formula	method	remark	result
SiGe (21.875% Ge)/SiGe (12.5% Ge) heterojunction grown on Si(001)	ML-HSE06 with spin–orbit coupling	this method failed a lab check	conduction band offset E_c(Si0.875Ge0.125) − E_c(Si0.78125Ge0.21875) -0.03 eV
Ge/In0.25Al0.75P on Si0.9375Sn0.0625(001)	ML-HSE06 with spin–orbit coupling	this method failed a lab check	conduction band offset E_c(In0.25Al0.75P) − E_c(Ge) -0.25 eV
In0.125Ga0.875As/In0.125Al0.75Ga0.125As on GaAs(110)	ML-HSE06 with spin–orbit coupling	this method failed a lab check	conduction band offset E_c(In0.125Al0.75Ga0.125As) − E_c(In0.125Ga0.875As) 0.28 eV
InP/Al0.1875Ga0.8125As0.875P0.125 heterojunction grown on GaAs(001)	ML-HSE06 with spin–orbit coupling	this method failed a lab check	conduction band offset E_c(Al0.1875Ga0.8125As0.875P0.125) − E_c(InP) 0.35 eV
ZnMgSe (93.75% Zn)/AlP heterojunction grown on GaAs(001)	ML-HSE06 with spin–orbit coupling	this method failed a lab check	conduction band offset E_c(AlP) − E_c(Zn0.9375Mg0.0625Se) -0.30 eV
In0.1875Al0.6875Ga0.125As/GeSn (12.5% Sn) heterojunction grown on GaAs(110)	ML-HSE06 with spin–orbit coupling	this method failed a lab check	conduction band offset E_c(Ge0.875Sn0.125) − E_c(In0.1875Al0.6875Ga0.125As) -0.33 eV
In0.1875Ga0.8125As0.6875P0.3125/GaAs heterojunction grown on GaAs(001)	ML-HSE06 with spin–orbit coupling	this method failed a lab check	conduction band offset E_c(GaAs) − E_c(In0.1875Ga0.8125As0.6875P0.3125) 0.02 eV
GaAsSb (75% Sb)/AlSb heterojunction grown on In0.125Al0.875Sb(001)	ML-HSE06 with spin–orbit coupling	this method failed a lab check	conduction band offset E_c(AlSb) − E_c(GaAs0.25Sb0.75) 0.89 eV